BiP₅ [Cc, No. 9]; ML-r²SCAN+rVV10; volume 23 Å³/atom
ZnGa2SeS3 [P1]; ML-r2SCAN; volume 22 Å³/atom
Cs₃SrCa₂V₃Te₁₂ [P1̄, No. 2]; ML-r²SCAN+rVV10; volume 39 Å³/atom
In5Bi [C2/m]; ML-r2SCAN; volume 28 Å³/atom